Neural-network predictions for known or invented materials.

| Compound | Symmetry | System | Method | Remark | Result |
|---|---|---|---|---|---|
| IrCo2Sn3(001) surface | Cmmm, #65 | - | ML-r²SCAN | - | adsorption energy of H by r2SCAN -0.86 eV |
| ordered Sr1.5Ca1.5In2P4 | C2/c, #15 | - | ML-r²SCAN | - | formation energy -1.00 eV/atom |
| rhombohedral YI3(0001)/monoclinic TaON(111) | - | - | ML-r2SCAN+rVV10 with HSE06 band edges | - | valence offset (film less substrate) 0.32 eV |
| 1L-phosphorene supported on graphite | - | - | ML-r2SCAN+rVV10 with HSE06 band edges | this method failed a lab check | electron barrier 0.74 eV |
| beta-tungsten | - | isolated Zr impurity | ML-r²SCAN | - | heat of solution from its element 0.54 eV |
| face-centered cubic nickel | - | isolated Ag impurity | ML-r²SCAN | - | heat of solution from its element 1.27 eV |
| Si(110) contacted by ErSb | - | - | ML-r2SCAN with HSE06 band edges | this method failed a lab check; 4f levels left out | electron barrier 0.57 eV |
| Sb(0001) on ZrO2(001) (baddeleyite structure) | - | - | ML-r2SCAN+rVV10 with HSE06 band edges | - | electron barrier 1.53 eV |
| amorphous Ga2Si3 | - | - | ML-r2SCAN+D3 | a learned potential made the glass | predicted gap without tail states 1.78 eV |
| 1L-WSi2N4 supported on Ti3C2Cl2 | - | - | ML-r2SCAN+rVV10 | - | unrelaxed work of separation 0.30 J/m² |
| BaSr2MgSi2O8 | P-3m1 | (10-10) surface | ML-r²SCAN | - | surface energy 1.17 J/m2 |
| In0.0625Ga0.9375P0.1875Sb0.8125/ZnTe heterostructure grown on In0.25Al0.75As(001) | - | - | ML-HSE06 + spin-orbit coupling | this method failed a lab check | hole barrier from the first layer into the second 0.63 eV |
| SrCl2 (strontium chloride) | Pnnm, #58 | (210) facet | ML-r²SCAN | - | surface energy 0.27 J/m2 |
| Rh5AuGa4 | P4/mmm, #123 | - | ML-r²SCAN | - | formation energy -0.58 eV/atom |
| 1L-ZrS2 supported on TiS2 | - | - | ML-r2SCAN+rVV10 | - | unrelaxed work of separation 0.25 J/m² |
| BiAsS4 | P21/c, #14 | - | ML-r2SCAN+rVV10 | - | hole mass 1.73 m_e |
| LaAuGa(210) surface | P213, #198 | - | ML-r2SCAN+rVV10 | - | work function 3.47 eV |
| Nb4AlGa3O16 | P1 | - | ML-r2SCAN+rVV10 | - | bulk modulus 213 GPa |
| Be2Ag6As5 | I4/mmm | (116) surface | ML-r²SCAN | - | work function 4.89 eV |
| ScNbO4 | I41/a | N on O's site, in the growth that favours it most | ML-r2SCAN with HSE06 band edges | further charges may be stable | formation energy with Fermi level in mid gap 2.04 eV |
| Rb2MnVTe4 | Fddd, #70 | - | ML-r2SCAN+rVV10 | - | hole mass 1.64 m_e |
| ordered MnBr1.5Cl0.5 | R3m, #160 | - | ML-HSE06 | - | predicted band gap 4.20 eV |
| ZrAuAl(11-22) surface | P-62m, #189 | - | ML-PBEsol | - | work function 4.19 eV |
| KInSe2 | I4/mcm, #140 | - | ML-DD-r2SCANH with spin-orbit coupling | - | predicted band gap 3.16 eV |
| Pd4AlO | Pmc21 | - | ML-r²SCAN | - | bulk modulus 165 GPa |
| NaErO2 | R-3m | - | ML-r²SCAN | without LO-TO splitting | highest zone-center phonon frequency 502 cm-1 |
| AgBS2 | R-3m, #166 | - | ML-r2SCAN+U | - | formation energy -0.23 eV/atom |
| LaAgTe2 | P21/c, #14 | - | ML-r2SCAN+rVV10 | - | hole mass 0.48 m_e |
| AlN(000-1) contacted by ZrGe2 | - | - | ML-r²SCAN | - | interface energy 1.79 J/m² |
| SrGe0.25Ti0.75O3/PbTi0.5Zr0.5O3 heterostructure grown on SrZrO3(001) | - | - | an ML model of a dielectric-dependent hybrid + spin-orbit coupling | this method failed a lab check | hole barrier from the first layer into the second -0.51 eV |
| β-Al0.75In0.5Ga0.75O3/β-Al0.75In0.25GaO3 on β-Al0.25In0.25Ga1.5O3(010) | - | - | an ML model of a dielectric-dependent hybrid + spin-orbit coupling | this method failed a lab check | electron barrier from the first layer into the second 0.52 eV |
| Zn3CoO4 | I4/mmm | (213) surface | ML-r²SCAN | - | surface energy 1.16 J/m2 |